Estimated by a model fitted to DFT

Calculations on ZrRu (111) [Pm3̄m]/chromium dioxide (101) [P4₂/mnm] with ML-estimated r²SCAN+rVV10 yield an ideal work of separation of 3.9 J/m2.

With ML-estimated r²SCAN+rVV10, we obtain for the osmium (0001)/vanadium nitride (001) interface (remark: this method has passed no lab check, and failed one on pairs that react) an ideal work of separation of 2.8 J/m2.

Calculations on tungsten carbide (101̄0) [P6̄m2]/Sr₃P₄ (110) [Fdd2] with ML-estimated r²SCAN+rVV10 (remark: this method failed a lab check: work of separation) yield an ideal work of separation of 1.9 J/m2.

With ML-estimated r²SCAN+rVV10, we obtain for scandium monoselenide (100) [Fm3̄m]/zirconium nitride (100) [Fm3̄m] an ideal work of separation of 0.9 J/m2.

Calculations on molybdenum dioxide (010) [P2₁/c]/pentavanadium trisilicide (110) [I4/mcm] with ML-estimated r²SCAN+rVV10 yield an ideal work of separation of 3.7 J/m2.

With ML-estimated r²SCAN+rVV10, we obtain for zirconium (101̄1) [P6₃/mmc]/nickel(II) sulfide (101̄1) [R3m] an ideal work of separation of 4.1 J/m2.

With ML-estimated r²SCAN+rVV10, we obtain for dinickel silicide (100) [Pnma]/NbPd₃ (001) [I4/mmm] an ideal work of separation of 4.2 J/m2.

Calculations on vanadium nitride (100) [Fm3̄m]/CuRhO₂ (011̄2) [R3̄m] with ML-estimated r²SCAN+rVV10 (remark: this method failed a lab check: work of separation) yield an ideal work of separation of 1.7 J/m2.

With ML-estimated r²SCAN+rVV10, we obtain for I41/amd YSi2(001) on Cmcm BaZnOS(010) (remark: this method failed a lab check: work of separation) an ideal work of separation of 0.6 J/m2.

With ML-estimated r²SCAN+rVV10, we obtain for lead (111) [Fm3̄m]/barium zirconate (110) [Pm3̄m] (remark: this method failed a lab check: work of separation) an ideal work of separation of 0.5 J/m2.

Calculations on P4/mmm TiAl(101) on I4/m Nb21S8(110) with ML-estimated r²SCAN+rVV10 yield an ideal work of separation of 3.5 J/m2.

With ML-estimated r²SCAN+rVV10, we obtain for R-3m CuFeO2(01-12) on I-42m Cu2CdSnTe4(001) an ideal work of separation of 0.7 J/m2.